Sr7I2F12 (space group No. 174), T/K = 300 / ML-r²SCAN / isotope-pure lattice thermal conductivity (LTC): 1.38 W/m-K
CaBiAsO6 (space group No. 149), T/K = 300 / ML-r²SCAN / isotope-pure lattice thermal conductivity (LTC): 7.3 W/m-K
RbMgPO4 (space group No. 33), T/K = 300 / ML-r²SCAN / isotope-pure lattice thermal conductivity (LTC): 0.87 W/m-K
Ag2InBS4 (space group I-4) / ML-r2SCAN+rVV10 / κL (avg., isotopically pure, 300 K, r2SCAN-BTE): 0.67 W/m-K
CdTe (space group No. 216), temperature: 300 / ML-r2SCAN+rVV10 / κL (avg., isotopically pure, 300 K, r2SCAN-BTE): 5.6 W/m-K
W3Se2S4 (space group No. 156), T/K = 300 / ML-r2SCAN+rVV10 / isotope-pure lattice thermal conductivity (LTC): 95 W/m-K
RbAgThTe3 (space group Cmcm) / ML-r²SCAN / κL (avg., isotopically pure, 300 K, r2SCAN-BTE): 0.95 W/m-K
CdPdTeO6 (space group P21/m), at 300 K / ML-r²SCAN / isotope-pure lattice thermal conductivity (LTC): 8.7 W/m-K
AgGaSnS4 (space group No. 2) / ML-r²SCAN / κL (avg., isotopically pure, 300 K, r2SCAN-BTE): 1.45 W/m-K
Na2PtO3 (space group No. 12), T/K = 300 / ML-r²SCAN / isotope-pure lattice thermal conductivity (LTC): 10.7 W/m-K
Bi4SnSe7 (space group No. 59), T/K = 300 / ML-r2SCAN+rVV10 / isotope-pure lattice thermal conductivity (LTC): 0.97 W/m-K
GaGeVO5 (space group Pnma), temperature: 300 / ML-r²SCAN / κL (avg., isotopically pure, 300 K, r2SCAN-BTE): 7.2 W/m-K
Zn4Ni2Sb2As4S21 (space group No. 2), T/K = 300 / ML-r²SCAN / isotope-pure lattice thermal conductivity (LTC): 1.59 W/m-K
SrCa2Ce3As6 (space group No. 1) / ML-r²SCAN / κL (avg., isotopically pure, 300 K, r2SCAN-BTE): 4.8 W/m-K
(BF3)(PF3) (space group No. 28), T/K = 300 / ML-r²SCAN / isotope-pure lattice thermal conductivity (LTC): 0.91 W/m-K
BS (space group No. 194) / ML-r2SCAN+rVV10 / κL (avg., isotopically pure, 300 K, r2SCAN-BTE): 188 W/m-K
NaPN2 (space group I-42d) / ML-r²SCAN / κL (avg., isotopically pure, 300 K, r2SCAN-BTE): 18.8 W/m-K
FeGa2O4 (space group No. 141), T/K = 300 / ML-r2SCAN+U / isotope-pure lattice thermal conductivity (LTC): 13.1 W/m-K
AuSbO4 (space group C2/c), at 300 K / ML-r²SCAN / isotope-pure lattice thermal conductivity (LTC): 12.8 W/m-K
Bi2O2(SeO4) (space group No. 4) / ML-r²SCAN / κL (avg., isotopically pure, 300 K, r2SCAN-BTE): 1.20 W/m-K
Pb2Ge3O6(TeO3)2 (space group No. 198), temperature: 300 / ML-r²SCAN / κL (avg., isotopically pure, 300 K, r2SCAN-BTE): 1.34 W/m-K
Li5InS4 (space group No. 11) / ML-r²SCAN / κL (avg., isotopically pure, 300 K, r2SCAN-BTE): 1.38 W/m-K
LuCuSe2 (space group No. 62) / ML-r2SCAN+rVV10 / κL (avg., isotopically pure, 300 K, r2SCAN-BTE): 1.58 W/m-K
BeSiSb2 (space group No. 122) / ML-r²SCAN / κL (avg., isotopically pure, 300 K, r2SCAN-BTE): 87 W/m-K